Surrogate-model predictions

anatase titanium dioxide, H_i migration, -1 charge state by ML-predicted r2SCAN meta-GGA -> migration barrier 0.74 eV
wurtzite beryllium oxide, Se_i migration, +2 charge state by ML-HSE06 hybrid DFT -> migration barrier 2.16 eV
garnet YAG, Cr_i migration, +3 charge state by ML-predicted r2SCAN meta-GGA -> migration barrier 1.24 eV
rhombohedral yttrium oxyfluoride, Ar_i migration, neutral by estimated r2SCAN meta-GGA -> migration barrier 1.33 eV
rock-salt zirconium nitride, vacancy-mediated Nb diffusion on the N sublattice by surrogate r2SCAN meta-GGA -> migration barrier 3.93 eV
zinc-blende gallium phosphide, vacancy-mediated O diffusion on the P sublattice, neutral by ML-r2SCAN meta-GGA -> migration barrier 2.65 eV
polar orthorhombic hafnium oxide, S_i migration, neutral by ML-predicted r2SCAN meta-GGA -> migration barrier 0.86 eV
bixbyite indium oxide, W_i migration, +3 charge state by ML-estimated r2SCAN meta-GGA -> migration barrier 1.79 eV
zinc-blende ZnTe, B_i migration, neutral by ML-estimated r2SCAN meta-GGA -> migration barrier 0.7 eV
tetragonal zirconia, As_i migration, -1 charge state by ML-predicted r2SCAN meta-GGA -> migration barrier 0.92 eV
SiC in F-43m, W migration by the vacancy mechanism, 3C, on C's site, paired with a vacancy of C, charge 0 by ML-r2SCAN meta-GGA -> migration barrier 5.21 eV
TiC in Fm-3m, In migration by the vacancy mechanism, rock-salt, on C's site, paired with a vacancy of C by ML-estimated r2SCAN meta-GGA -> migration barrier 5.25 eV
corundum alumina, Ni_i migration, +3 charge state by estimated HSE06 hybrid DFT -> migration barrier 3.28 eV
zinc-blende boron arsenide, Ge_i migration, neutral by estimated r2SCAN meta-GGA -> migration barrier 1.52 eV
zinc-blende aluminum arsenide, Ni_i migration, +2 charge state by ML-predicted r2SCAN meta-GGA -> migration barrier 0.78 eV
wurtzite aluminum nitride, As_i migration, neutral by ML-estimated r2SCAN meta-GGA -> migration barrier 1.05 eV
MgO in Fm-3m, Cl migration by the interstitial mechanism, rock-salt, charge +1 by ML-predicted r2SCAN meta-GGA -> migration barrier 1.29 eV
β-silicon nitride, Ga_i migration, -1 charge state by estimated HSE06 hybrid DFT -> migration barrier 0.23 eV
β-gallium oxide, Ge_i migration, neutral by ML-estimated r2SCAN meta-GGA -> migration barrier 0.56 eV
zircon-type hafnium silicate, Mo_i migration, neutral by estimated HSE06 hybrid DFT -> migration barrier 0.97 eV
bulk 2H-molybdenum disulfide, Ni_i migration, +1 charge state by ML-HSE06 hybrid DFT -> migration barrier 0.68 eV
diamond-cubic germanium, vacancy-mediated Ca diffusion on the Ge sublattice, -2 charge state by ML-predicted HSE06 hybrid DFT -> migration barrier 1.98 eV
cuprite cuprous oxide, La_i migration, +3 charge state by ML-r2SCAN meta-GGA -> migration barrier 0.85 eV
fluorite-type calcium fluoride, vacancy-mediated Be diffusion on the Ca sublattice, -2 charge state by ML-predicted r2SCAN meta-GGA -> migration barrier 1.25 eV